ML-r2SCAN meta-GGA gives YWZn4 (P6/mmm, #191) a universal anisotropy factor A_U of 0.25. ML-r2SCAN meta-GGA predicts that W5PPt2 (I4/mcm, #140) has a universal anisotropy factor A_U of 0.21. ML-r2SCAN+rVV10 gives BaLi2SnSe4 (I222, #23) a universal anisotropy factor A_U of 0.3. ML-r2SCAN meta-GGA gives Ta6Os5O (Pm, #6) a universal anisotropy factor A_U of 0.17.